# Neural-network predictions for possibly hypothetical materials (not calculations)

Calculations on Si0.34375Ge0.65625/GaAs0.5625Sb0.4375 on GaAs(001) with ML-HSE06 with spin–orbit coupling (remark: this method failed a lab check) yield a VBO (Si0.34375Ge0.65625 relative to GaAs0.5625Sb0.4375) of -0.24 eV. With ML-r2SCAN meta-GGA, we obtain for Al8Ba2NbRh4Zn5 (P2/c, #13) a bare plasma frequency ω_pl of 2.81 eV. With ML-r2SCAN with HSE06 band edges, we obtain for TiZn2/GaAs(001) (remark: this method failed a lab check) an electron injection barrier of 0.53 eV. With ML-r2SCAN meta-GGA, we obtain for Zn2Al2Sn (I4/mmm) a compression modulus of 74 GPa. With ML-r2SCAN+rVV10, we obtain for amorphous Ag61In39 oxide (remark: a learned potential made the glass) an E of 73 GPa. Calculations on N in the Al matrix (T = 400 K) with ML-r2SCAN meta-GGA yield a free energy of solute segregation to grain boundaries of -0.41 eV. With ML-r2SCAN+rVV10, we obtain for Br9Nb3Se6Sm (P-1, #2) an average electron effective mass of 4.9 m_0. Calculations on the (10-10) surface of Cu2O2 (P6_3/mmc, #194) with ML-r2SCAN meta-GGA yield an ionization energy of 5.33 eV.